# Machine-learning estimates for known or invented materials

With ML-DFT-r2SCAN, we obtain for amorphous SiO2/HfO2 with a mixed-oxide dipole layer (50% Eu, 50% Ra) (remark: a learned potential made the glass; this method failed a lab check; the HfO2 is largely crystalline) a change in threshold voltage of -0.863 V.